# Predictions of a model fitted to DFT for possibly hypothetical materials (not first-principles results)

| formula | space group | method | electron mass (along c) [m_e] |
|---|---|---|---|
| Cs3CoF5 | I4/mcm | ML-r2SCAN+U | 18.9 |
| MgInKF6 | P3m1 | ML-r2SCAN+U | 0.74 |
| CsZnAs | P-6m2 | ML-DFT-r2SCAN | 0.33 |
| PbSnF4 | P4/nmm | ML-r2SCAN+rVV10 | 1.28 |